Values estimated by a neural network (not simulated directly):

AgBi(SO4)2 (space group R-3) by ML-r²SCAN shifted to the HSE06 gap with spin–orbit coupling → photon energy hν at the 10 per micron onset of direct absorption 4.80 eV
Sr5Gd8Zn4O21 (space group I4/m) by ML-r²SCAN shifted to the HSE06 gap → photon energy hν at the 10 per micron onset of direct absorption 5.79 eV
Mn2Ta3VO12 (space group #7) by ML-r²SCAN+U shifted to the HSE06 gap → photon energy hν at the 10 per micron onset of direct absorption 2.50 eV
Zr4TeSe3S12Cl4 (space group P-1) by ML-r²SCAN+rVV10 shifted to the HSE06 gap → photon energy hν at the 10 per micron onset of direct absorption 2.70 eV
C10H12N4O5S (space group P1) by ML-r²SCAN+rVV10 shifted to the HSE06 gap → photon energy hν at the 10 per micron onset of direct absorption 4.39 eV
Au3P11 (space group #8) by ML-r²SCAN shifted to the HSE06 gap → photon energy hν at the 10 per micron onset of direct absorption 2.08 eV
BaTiGe3O9 (space group I-4) by ML-r²SCAN shifted to the HSE06 gap → photon energy hν at the 10 per micron onset of direct absorption 5.60 eV
La3PdGa5O14 (space group P321) by ML-r²SCAN shifted to the HSE06 gap → photon energy hν at the 10 per micron onset of direct absorption 4.43 eV
Rb2Y2SO3 (space group P1) by ML-r²SCAN shifted to the HSE06 gap → photon energy hν at the 10 per micron onset of direct absorption 5.14 eV
C10H16NiO10 (space group P-1) by ML-r²SCAN+U+rVV10 shifted to the HSE06 gap → photon energy hν at the 10 per micron onset of direct absorption 4.92 eV
K4Li2TmI5O19 (space group #43) by ML-r²SCAN shifted to the HSE06 gap with spin–orbit coupling → photon energy hν at the 10 per micron onset of direct absorption 4.57 eV
In12Fe2Mo12O51 (space group P63mc) by ML-r²SCAN+U shifted to the HSE06 gap → photon energy hν at the 10 per micron onset of direct absorption 2.80 eV
Rb2PoTeI12 (space group C2/m) by ML-r²SCAN+rVV10 shifted to the HSE06 gap → photon energy hν at the 10 per micron onset of direct absorption 2.05 eV
Ca2Nb2Cu3SeO9 (space group #156) by ML-r²SCAN shifted to the HSE06 gap → photon energy hν at the 10 per micron onset of direct absorption 2.69 eV
Na2GeN2 (space group #72) by ML-r²SCAN shifted to the HSE06 gap → photon energy hν at the 10 per micron onset of direct absorption 4.40 eV
VCrTeO6 (space group #163) by ML-r²SCAN+U shifted to the HSE06 gap → photon energy hν at the 10 per micron onset of direct absorption 2.90 eV